According to ML-r2SCAN+rVV10, ML SnSe contacted by Ni (100) has a unrelaxed work of separation of 2.90 J/m².
According to ML-r2SCAN+rVV10, ML α-In2Se3 (octahedral In down) contacted by VN (100) has a unrelaxed work of separation of 0.75 J/m².
At the ML-r2SCAN+rVV10 level, ML WSe2 contacted by CuZn (110) shows a unrelaxed work of separation of 0.56 J/m².
According to ML-r2SCAN+rVV10, ML BiOCl contacted by Pt (100) has a unrelaxed work of separation of 0.65 J/m².
At the ML-r2SCAN+rVV10 level, ML h-BN contacted by NbSe2 shows a unrelaxed work of separation of 0.27 J/m².
According to ML-r2SCAN+rVV10, monolayer HfSe2 on Mg(0001) has a unrelaxed work of separation of 0.55 J/m².
At the ML-r2SCAN+rVV10 level, monolayer MoSSe (Se side down) on Cu3Au(111) shows a unrelaxed work of separation of 0.75 J/m².
According to ML-r2SCAN+rVV10, ML PdSe2 contacted by graphite has a unrelaxed work of separation of 0.33 J/m².